These calculated values have been blurred a little, so none is exact.

System: the In_Ga-F_N complex in GaN; functional: approximate DFT (r2SCAN); lowest energy found relative to the nearest pair (charge +2, 3.74 Å apart): 0.1 eV.
The lowest energy found relative to the nearest pair (charge -2, 3.43 Å apart) that approximate DFT (r2SCAN) assigns to the N_O-Mg_Al complex in α-Al2O3 (No. 167) (remark: Mg_Al–N_O(-2) is lower with its parts further apart) is -0.60 eV.
The entry for the Zr_In-F_O complex in bixbyite In2O3 (No. 206) records the approximate DFT (r2SCAN) lowest energy found relative to the nearest pair (charge +2, 4.31 Å apart) as -0.1 eV.
In approximate DFT (r2SCAN), the lowest energy found relative to the nearest pair (charge +3, 4.76 Å apart) associated with the V_O-F_O complex in tetragonal rutile SnO2 is -0.3 eV.
Next is the Hf_Al-Hf_Al complex in alpha-Al2O3, where approximate DFT (r2SCAN) puts the lowest energy found relative to the nearest pair (charge +2, 3.85 Å apart) at -0.03 eV.
